Pd₄Au₃Al [I4/mmm, #139], neutral Au vacancy defect (Vac_Au), gold-rich environment | ML-DFT-r2SCAN | formation energy 1.04 eV